barium copper scandium oxide (Ba₄Cu₂Sc₂O₉) (Fmmm); ML-r²SCAN; directionally averaged lattice thermal conductivity κl at room temperature for a monoisotopic composition (Peierls–Boltzmann equation, r2SCAN): 2.56 W/m-K
Mg₃Se₂S (Cmc2₁), absolute temperature 300 K; ML-r2SCAN+rVV10; lattice thermal conductivity κ_pure of isotopically pure material: 11.9 W/m-K
sodium rhenium technetium oxide (Na₁₀ReTcO₁₂) (C2/m), absolute temperature 300 K; ML-r²SCAN; lattice thermal conductivity κ_pure of isotopically pure material: 2.19 W/m-K
zinc manganese aluminum selenide (ZnMnAl₄Se₈) (C2), absolute temperature 300 K; ML-r²SCAN; lattice thermal conductivity κ_pure of isotopically pure material: 7.1 W/m-K
Sr₅Be₃Cd₂P₄O₂₀ (I4̄2m), absolute temperature 300 K; ML-r²SCAN; lattice thermal conductivity κ_pure of isotopically pure material: 1.27 W/m-K
LiSiBO₄ (R3), absolute temperature 300 K; ML-r²SCAN; lattice thermal conductivity κ_pure of isotopically pure material: 17.8 W/m-K
ordered Mg₀.₅Cd₄.₅BeTe₆ (P4̄3m); ML-r2SCAN+rVV10; directionally averaged lattice thermal conductivity κl at room temperature for a monoisotopic composition (Peierls–Boltzmann equation, r2SCAN): 3.5 W/m-K
MgGeN₂ (P4̄2c), temperature: 300; ML-r²SCAN; directionally averaged lattice thermal conductivity κl at room temperature for a monoisotopic composition (Peierls–Boltzmann equation, r2SCAN): 89 W/m-K
silver zirconium tungsten sulfide (Ag₆ZrWS₈) (P1̄), absolute temperature 300 K; ML-r²SCAN; lattice thermal conductivity κ_pure of isotopically pure material: 0.47 W/m-K
lanthanum gallium oxide (La₄Ga₆O₁₅) (Ima2); ML-r²SCAN; directionally averaged lattice thermal conductivity κl at room temperature for a monoisotopic composition (Peierls–Boltzmann equation, r2SCAN): 1.12 W/m-K
Sr5PbTe6 (C2/m), temperature: 300; ML-r2SCAN+rVV10; directionally averaged lattice thermal conductivity κl at room temperature for a monoisotopic composition (Peierls–Boltzmann equation, r2SCAN): 3.3 W/m-K
lithium aluminum fluoride (Li₃AlF₆) (Pm3̄n), absolute temperature 300 K; ML-r²SCAN; lattice thermal conductivity κ_pure of isotopically pure material: 3.20 W/m-K
Ba2NbMoN5 (Cmc21), at 300 K; ML-r²SCAN; lattice thermal conductivity κ_pure of isotopically pure material: 3.3 W/m-K
BeZnGe2O6 (P21), at 300 K; ML-r²SCAN; lattice thermal conductivity κ_pure of isotopically pure material: 7.1 W/m-K
N (Immm); ML-r2SCAN+rVV10; directionally averaged lattice thermal conductivity κl at room temperature for a monoisotopic composition (Peierls–Boltzmann equation, r2SCAN): 6.0 W/m-K
YIn(BO₃)₂ (R3̄); ML-r²SCAN; directionally averaged lattice thermal conductivity κl at room temperature for a monoisotopic composition (Peierls–Boltzmann equation, r2SCAN): 9.9 W/m-K